Ga4Fe3Si8B3 in P-1 | ML-r2SCAN meta-GGA | average linear thermal expansion coefficient at 300 K: 8 10⁻⁶/K
BaCaAu3 in Cmcm, orthorhombic | ML-r2SCAN meta-GGA | average linear thermal expansion coefficient at 300 K: 18 10⁻⁶/K
Ga3IO8 in Cmmm | ML-r2SCAN meta-GGA | average linear thermal expansion coefficient at 300 K: 7 10⁻⁶/K
BaMg5Ga2O9 in P-4m2 | ML-r²SCAN, quasi-harmonic to first order | r²SCAN orientation-averaged coefficient of linear thermal expansion at 300 K: 8 10⁻⁶/K
Ta5Nb5Si6 in C2/m, monoclinic | ML-r2SCAN meta-GGA | average linear thermal expansion coefficient at 300 K: 6 10⁻⁶/K
Zr3GaC2 in P6_3/mmc, hexagonal | ML-r²SCAN, quasi-harmonic to first order | r²SCAN orientation-averaged coefficient of linear thermal expansion at 300 K: 7 10⁻⁶/K
Re3Mo2N5 in P-3, trigonal | ML-r²SCAN, quasi-harmonic to first order | r²SCAN orientation-averaged coefficient of linear thermal expansion at 300 K: 5 10⁻⁶/K
CrO2 (chromium dioxide) in P4_2/mnm, tetragonal | ML-r²SCAN, quasi-harmonic to first order | r²SCAN orientation-averaged coefficient of linear thermal expansion at 300 K: 6 10⁻⁶/K
BeCd7Te8 in F-43m, cubic | ML-r²SCAN+rVV10 | average linear thermal expansion coefficient at 300 K: 6 10⁻⁶/K
LaGaMoO6 in P2_1/m, monoclinic | ML-r²SCAN, quasi-harmonic to first order | r²SCAN orientation-averaged coefficient of linear thermal expansion at 300 K: 9 10⁻⁶/K
MgAl3SiO6(BO3) in Pnma | ML-r²SCAN, quasi-harmonic to first order | r²SCAN orientation-averaged coefficient of linear thermal expansion at 300 K: 5 10⁻⁶/K
Nb2FeGa in Fm-3m, cubic | ML-r2SCAN meta-GGA | average linear thermal expansion coefficient at 300 K: 8 10⁻⁶/K
KCoIO6 in P312, trigonal | ML-r2SCAN meta-GGA | average linear thermal expansion coefficient at 300 K: 12 10⁻⁶/K
HgCd3Te4 in Pmn2_1, orthorhombic | ML-r²SCAN+rVV10 | average linear thermal expansion coefficient at 300 K: 5 10⁻⁶/K
Ca3Ta2O8 in C2/c, monoclinic | ML-r²SCAN, quasi-harmonic to first order | r²SCAN orientation-averaged coefficient of linear thermal expansion at 300 K: 10 10⁻⁶/K
Ni3AsSi4 in P21/m | ML-r2SCAN meta-GGA | average linear thermal expansion coefficient at 300 K: 10 10⁻⁶/K
Rb2NaInAs2 in Cmce, orthorhombic | ML-r²SCAN+rVV10, quasi-harmonic to first order | r²SCAN orientation-averaged coefficient of linear thermal expansion at 300 K: 23 10⁻⁶/K
ZnGa2Co4Ni2O12 in P-3m1, trigonal | ML-r2SCAN meta-GGA | average linear thermal expansion coefficient at 300 K: 6 10⁻⁶/K
Sc4Si2PRh2Se4O8 in P-1 | ML-r²SCAN, quasi-harmonic to first order | r²SCAN orientation-averaged coefficient of linear thermal expansion at 300 K: 8 10⁻⁶/K
PtAuZn4 in C2/m, monoclinic | ML-r²SCAN, quasi-harmonic to first order | r²SCAN orientation-averaged coefficient of linear thermal expansion at 300 K: 17 10⁻⁶/K
BaFeO2 in P-42_1m, tetragonal | ML-r²SCAN+U | average linear thermal expansion coefficient at 300 K: 11 10⁻⁶/K
Co15Ni8Pt15 in P1, triclinic | ML-r²SCAN, quasi-harmonic to first order | r²SCAN orientation-averaged coefficient of linear thermal expansion at 300 K: 11 10⁻⁶/K
RaLa2O4 in Fd-3m, cubic | ML-r²SCAN, quasi-harmonic to first order | r²SCAN orientation-averaged coefficient of linear thermal expansion at 300 K: 7 10⁻⁶/K
Eu8O in P-3m1 | ML-r²SCAN, quasi-harmonic to first order | r²SCAN orientation-averaged coefficient of linear thermal expansion at 300 K: 18 10⁻⁶/K
RaSr2Se3 in P-3m1 | ML-r²SCAN, quasi-harmonic to first order | r²SCAN orientation-averaged coefficient of linear thermal expansion at 300 K: 14 10⁻⁶/K
YTaNb2O6 in P42/nbc | ML-r²SCAN, quasi-harmonic to first order | r²SCAN orientation-averaged coefficient of linear thermal expansion at 300 K: 5 10⁻⁶/K
LaCrOSe2 in Pnma, orthorhombic | ML-r2SCAN meta-GGA | average linear thermal expansion coefficient at 300 K: 10 10⁻⁶/K
BP (boron phosphide) in F-43m, cubic | ML-r2SCAN meta-GGA | average linear thermal expansion coefficient at 300 K: 3 10⁻⁶/K
Ca2CdTe3 in P-3m1, trigonal | ML-r²SCAN+rVV10 | average linear thermal expansion coefficient at 300 K: 17 10⁻⁶/K
Gd3MgO in Pm-3m | ML-r²SCAN, quasi-harmonic to first order | r²SCAN orientation-averaged coefficient of linear thermal expansion at 300 K: 12 10⁻⁶/K
LaMgSiNi3 in P2/m, monoclinic | ML-r2SCAN meta-GGA | average linear thermal expansion coefficient at 300 K: 12 10⁻⁶/K
NdNbO4 (neodymium niobate) in I222, orthorhombic | ML-r²SCAN, quasi-harmonic to first order | r²SCAN orientation-averaged coefficient of linear thermal expansion at 300 K: 11 10⁻⁶/K